Machine-learning estimates, not calculations

| Formula | Space group | System | Functional | Remark | Result |
|---|---|---|---|---|---|
| corundum (aluminium oxide) | - | Na_Al–La_Al pair | estimated DFT-HSE06 | shallow levels aren't counted | (0/+) level relative to the valence band maximum 0.85 eV |
| m-hafnium dioxide | - | Ti_Hf–P_O pair | surrogate DFT-HSE06 | - | complex binding energy (P_O⁻ + Ti_Hf⁻ → (P_O–Ti_Hf)²⁻, > 0 is attractive) 0.15 eV |
| α-quartz SiO2 | P3221 | As on Si's site next to interstitial Cu | ML-estimated DFT-HSE06 | - | complex binding energy (EF at the VBM, > 0 is attractive) -2.2 eV |
| elemental silicon-I | - | Mnᵢ–Clᵢ pair | ML-estimated DFT-HSE06 | shallow levels aren't counted | (+/2+) level relative to the valence band maximum 0.51 eV |
| InGaZnO₄ (indium gallium zinc oxide) | #10 | V_Zn–Zr_Ga pair, ordered alloy structure | ML-DFT-HSE06 | shallow levels aren't counted | (-/0) level relative to the valence band maximum 0.83 eV |
| zinc-blende indium monophosphide | #216 | V_In–Cl_P pair | ML-DFT-HSE06 | shallow levels aren't counted | (-/0) level relative to the valence band maximum 0.47 eV |
| 4H-SiC | P63mc | Be on Si's site next to interstitial Mn | ML-predicted DFT-HSE06 | shallow levels aren't counted | (-/0) level relative to the valence band maximum 1.95 eV |
| ZnS (zinc(II) sulfide) | #216 | vacancy-assisted diffusion of substitutional niobium on zinc sites, zinc-blende, 2- charge state | estimated DFT-r2SCAN | - | migration barrier 1.62 eV |
| wurtzite beryllium monoxide | #186 | Ge_Be–C_Be pair | ML-predicted DFT-HSE06 | - | complex binding energy (neutral pair from neutral constituents, > 0 is attractive) 1.42 eV |
| rutile GeO2 | P42/mnm | La on Ge's site next to Sn on Ge's site | ML-predicted DFT-HSE06 | - | complex binding energy (neutral pair from neutral constituents, > 0 is attractive) 0.05 eV |
| β-gallia | #12 | Cᵢ–V_Ga pair | ML-DFT-HSE06 | - | complex binding energy (V_Ga³⁻ + Cᵢ²⁺ → (V_Ga–Cᵢ)⁻, > 0 is attractive) 4.71 eV |
| rutile SnO2 | P42/mnm | Ag on Sn's site next to Sb on Sn's site | ML-DFT-HSE06 | - | complex binding energy (Ag_Sn⁺ + Sb_Sn⁺ → (Ag_Sn–Sb_Sn)²⁺, > 0 is attractive) -0.19 eV |
| wurtzite zinc monoxide | - | Znᵢ–As_Zn pair | ML-DFT-HSE06 | - | complex binding energy (EF at the VBM, > 0 is attractive) -2.51 eV |
| 2H-tungsten(IV) selenide | - | Na_W–B_W pair | ML-predicted DFT-HSE06 | - | complex binding energy (EF at midgap, > 0 is attractive) 1 eV |
| YF₃ (yttrium(III) fluoride) | #62 | niobium hopping between interstitial positions, orthorhombic, 2+ charge state | ML-DFT-r2SCAN | - | migration barrier 1.69 eV |
| germanium-I | - | Ni_Ge–H_Ge pair | surrogate DFT-HSE06 | - | complex binding energy (neutral pair from neutral constituents, > 0 is attractive) 0.59 eV |